{"formula": "AgRbSe4", "sg": "P212121", "case": "H in an interstitial position (H_i)", "xc": "ML-r²SCAN+rVV10 with HSE06 band edges", "remark": "further charges may be stable", "transition level above valence band (0/-1) [eV]": 0.96}
{"formula": "amorphous Ba60B23Mo17 oxide", "xc": "ML-r²SCAN+rVV10", "remark": "a learned potential made the glass", "formation energy [eV/atom]": -2.91}
{"formula": "Cu2LiNaF8", "sg": "I422", "xc": "ML-r2SCAN", "energy of formation [eV/atom]": -2.12}
{"formula": "Ca3P", "sg": "Pnma", "case": "(111) surface", "xc": "ML-r2SCAN", "surface energy [J/m2]": 0.59}
{"formula": "Pt5B3", "sg": "I4/mcm", "xc": "ML-r2SCAN", "mean linear thermal expansion at 300 K [ppm/K]": 9.5}
{"formula": "Sc3Be in contact with amorphous ZrO2", "xc": "ML-r2SCAN", "remark": "a learned potential made the glass; this method failed a lab check", "effective work function [eV]": 3.61}
{"formula": "CoNi3Pt12", "sg": "P6/mmm", "xc": "ML-r2SCAN", "plasma frequency [eV]": 5.24}
{"formula": "GaRuDy", "sg": "Pnma", "xc": "ML-r2SCAN", "plasma frequency [eV]": 3.26}
{"formula": "a-Si29.7Al7O50N13.3", "xc": "ML-r²SCAN+rVV10", "remark": "a learned potential made the glass", "Young's modulus [GPa]": 109}
{"formula": "BaNd5Mg3", "sg": "P63/mcm", "case": "(0001) surface", "xc": "ML-r2SCAN", "surface energy [J/m2]": 0.72}
{"formula": "Zn4CsP3", "sg": "R-3m", "case": "(10-14) slab", "xc": "ML-r²SCAN+rVV10", "ionization energy [eV]": 3.44}
{"formula": "SrCa5SiB2O11", "sg": "P213", "case": "at 300 K", "xc": "ML-r2SCAN", "isotopically pure lattice thermal conductivity [W/(m K)]": 1.41}
{"formula": "sodium sulfite (Na2SO3)", "sg": "P21/c", "xc": "ML-r2SCAN", "electronic permittivity": 2.46}
{"formula": "amorphous Al59As41 oxynitride with 33% N", "xc": "an ML model of a learned potential", "density [g/cm³]": 3.61}
{"formula": "a-B0.295C0.511N0.193:H (12 at.% H, 2.270 g/cm3)", "xc": "ML-r²SCAN+rVV10", "remark": "a learned potential made the glass", "Young's modulus [GPa]": 231}
{"formula": "orthorhombic Na2PtO2(011)/rhombohedral RbTbS2(10-14) interface", "xc": "ML-r²SCAN+rVV10 with HSE06 band edges", "remark": "4f levels left out", "valence offset (film less substrate) [eV]": 0.56}
{"formula": "tetragonal Tb2O2Te(101)/cubic RuSi(110) interface", "xc": "ML-r²SCAN+rVV10 with HSE06 band edges", "remark": "4f levels left out", "valence offset (film less substrate) [eV]": -0.63}
{"formula": "ThSmCN", "sg": "R3m", "xc": "ML-r2SCAN", "remark": "4f levels left out", "estimated band gap [eV]": 0.00}
{"formula": "Al4B6O15", "sg": "R3", "case": "Be on B's site", "xc": "ML-r²SCAN with HSE06 band edges", "remark": "further charges may be stable", "transition level above valence band (0/-1) [eV]": 2.20}
{"formula": "F in Ag at 800 K", "xc": "ML-r2SCAN", "free energy of segregation to grain boundaries [eV]": -0.59}
{"formula": "Ag2KSbS4", "sg": "I222", "case": "Fe on the Ag site (Fe_Ag), under the most favorable growth conditions for the defect", "xc": "ML-r²SCAN with HSE06 band edges", "remark": "further charges may be stable", "formation energy with Fermi level in mid gap [eV]": 1.01}
{"formula": "film of cubic RuAl(110) on orthorhombic PbCl2(100), fit 3", "xc": "ML-r²SCAN+rVV10 with HSE06 band edges", "remark": "this method failed a lab check", "electron barrier [eV]": 1.61}
{"formula": "hexagonal Nb3Se4(10-10)/monoclinic Bi2Se3O10(100) stack", "xc": "ML-r²SCAN+rVV10", "remark": "this method failed a lab check", "work of separation [J/m²]": 1.34}
{"formula": "a-Ba17.3Al11Si10.1Ca3.8O57.8", "xc": "ML-r²SCAN+rVV10", "remark": "a learned potential made the glass", "Young's modulus [GPa]": 58}